Estimates for ideal, clean interfaces

ML-r2SCAN+rVV10 run on GdGaO3(001) with a TiAl(101) overlayer (remark: this method failed a lab check: work of separation) finished: work of separation = 2.3 J/m²
ML-r2SCAN+rVV10 run on antifluorite-type Na2O(111) with a CoAl(110) overlayer (remark: this method failed a lab check: a work of adhesion's change between two substrates) finished: work of separation = 0.6 J/m²
ML-r2SCAN+rVV10 run on Immm Li2PdO2(001) on Ama2 Sr2GeSe4(010) finished: work of separation = 0.5 J/m²
ML-r2SCAN+rVV10 run on Fm-3m Pt(110) on Fm-3m Rb2O(110) (remark: this method failed a lab check: work of separation) finished: work of separation = 1.6 J/m²
ML-r2SCAN+rVV10 run on FeP2(010) with a CuSe2(010) overlayer (remark: this method failed a lab check: work of separation) finished: work of separation = 1.4 J/m²
ML-r2SCAN+rVV10 run on Fm-3m ScN(100) on R-3m TlSbTe2(10-14) finished: work of separation = 0.6 J/m²
ML-r2SCAN+rVV10 run on Ta2Se3(10-1) with a ZrC(100) overlayer finished: work of separation = 1 J/m²
ML-r2SCAN+rVV10 run on V-terminated aluminium diboride-type VB2(0001) with a Pb(001) overlayer (remark: this method has passed no lab check, and failed one on pairs that react) finished: work of separation = 2.7 J/m²